Machine-learning estimates, not calculations

When Te on Si's site next to interstitial Be in diamond cubic Si in Fd-3m is calculated with ML-predicted HSE06 (remark: shallow levels aren't counted), the (+1/0) CTL below the CBM is 0.17 eV.

We ran ML-HSE06 on the Y–Ag complex ($\mathrm{Y_{Zn}}$–$\mathrm{Ag_{In}}$) in InGaZnO$_{4}$ in No. 10 (ordered mixed crystal) (remark: shallow levels aren't counted) and found that its (0/-1) CTL below the CBM is 1.88 eV.

When the Fe–F complex ($\mathrm{Fe_{Hf}}$–$\mathrm{F_{O}}$) in zircon-type HfSiO$_{4}$ is calculated with ML-predicted HSE06 (remark: shallow levels aren't counted), the (0/-1) CTL below the CBM is 3.6 eV.

When the Li–Sr complex ($\mathrm{Li_{i}}$–$\mathrm{Sr_{Ga}}$) in hexagonal GaN is calculated with estimated HSE06 (remark: shallow levels aren't counted), the (+1/0) CTL below the CBM is 2.87 eV.

When a substitutional zinc impurity at the boron site neighboring a substitutional yttrium impurity at the boron site in cubic BN is calculated with surrogate HSE06 (remark: shallow levels aren't counted), the (+2/+1) CTL below the CBM is 5.75 eV.

When the W–S complex ($\mathrm{W_{In}}$–$\mathrm{S_{O}}$) in c-In$_{2}$O$_{3}$ is calculated with ML-predicted HSE06 (remark: shallow levels aren't counted), the (+5/+3) CTL below the CBM is 1.84 eV.

We ran surrogate HSE06 on O on Ti's site next to interstitial Co in anatase TiO2 in I41/amd (remark: shallow levels aren't counted) and found that its (+1/0) CTL below the CBM is 0.61 eV.

When a vacancy of N next to interstitial Be in Si2N2O in Cmc21 is calculated with ML-HSE06 (remark: shallow levels aren't counted), the (-1/-2) CTL below the CBM is 0.51 eV.

When the Te–C complex ($\mathrm{Te_{O}}$–$\mathrm{C_{O}}$) in monoclinic Ga$_{2}$O$_{3}$ is calculated with surrogate HSE06 (remark: shallow levels aren't counted), the (+6/+4) CTL below the CBM is 3.16 eV.

When the Fe–B complex ($\mathrm{Fe_{Mo}}$–$\mathrm{B_{Mo}}$) in molybdenite (MoS$_{2}$) in No. 194 is calculated with ML-HSE06 (remark: shallow levels aren't counted), the (-1/-2) CTL below the CBM is 0.74 eV.

When N on O's site next to a vacancy of O in HfO2 in Pca21 is calculated with ML-estimated HSE06 (remark: shallow levels aren't counted), the (+1/0) CTL below the CBM is 2 eV.

When the Mo–As complex ($\mathrm{Mo_{Al}}$–$\mathrm{As_{N}}$) in w-AlN is calculated with ML-predicted HSE06 (remark: shallow levels aren't counted), the (0/-1) CTL below the CBM is 1.05 eV.

We ran estimated HSE06 on the Si–Na complex ($\mathrm{Si_{As}}$–$\mathrm{Na_{B}}$) in c-BAs (remark: shallow levels aren't counted) and found that its (0/-1) CTL below the CBM is 1.44 eV.

We ran ML-estimated HSE06 on the Na–Re complex ($\mathrm{Na_{i}}$–$\mathrm{Re_{Al}}$) in zincblende AlAs (remark: shallow levels aren't counted) and found that its (+1/0) CTL below the CBM is 0.57 eV.

When a complex of interstitial Be and a Re dopant on a Sn site in rutile tin(IV) oxide in #136 is calculated with ML-predicted HSE06 (remark: shallow levels aren't counted), the (+3/+2) CTL below the CBM is 0.38 eV.

When Cd on Ga's site next to Sr on Ga's site in zinc-blende GaAs in F-43m is calculated with estimated HSE06 (remark: shallow levels aren't counted), the (+1/0) CTL below the CBM is 1.32 eV.

When Ti on W's site next to interstitial F in 2H-WSe2 in P63/mmc is calculated with ML-HSE06 (remark: shallow levels aren't counted), the (-2/-3) CTL below the CBM is 0.31 eV.

We ran estimated HSE06 on P on Al's site next to interstitial vanadium (V, which isn't a vacancy) in theta-Al2O3 in C2/m (remark: shallow levels aren't counted) and found that its (-1/-2) CTL below the CBM is 0.48 eV.

When the Te–Sb complex ($\mathrm{Te_{O}}$–$\mathrm{Sb_{Si}}$) in α-quartz SiO$_{2}$ is calculated with ML-HSE06 (remark: shallow levels aren't counted), the (+3/+2) CTL below the CBM is 7.49 eV.

We ran surrogate HSE06 on the In–B complex ($\mathrm{In_{C}}$–$\mathrm{B_{Si}}$) in 4H-SiC (remark: shallow levels aren't counted) and found that its (+1/0) CTL below the CBM is 2.22 eV.

We ran ML-HSE06 on the Be–La complex ($\mathrm{Be_{i}}$–$\mathrm{La_{Ge}}$) in zincblende SiGe (ordered mixed crystal) (remark: shallow levels aren't counted) and found that its (+1/-1) CTL below the CBM is 0.31 eV.

When the Mn–Nb complex ($\mathrm{Mn_{i}}$–$\mathrm{Nb_{Ti}}$) in tetragonal SrTiO$_{3}$ in No. 140 is calculated with ML-predicted HSE06 (remark: shallow levels aren't counted), the (+3/+2) CTL below the CBM is 1.24 eV.

We ran ML-HSE06 on As on O's site next to interstitial Be in monoclinic ZrO2 in P21/c (remark: shallow levels aren't counted) and found that its (+1/-1) CTL below the CBM is 0.69 eV.

We ran surrogate HSE06 on the Mg–Hf complex ($\mathrm{Mg_{Y}}$–$\mathrm{Hf_{Y}}$) in cubic Y$_{2}$O$_{3}$ in No. 206 (remark: shallow levels aren't counted) and found that its (+1/0) CTL below the CBM is 4.94 eV.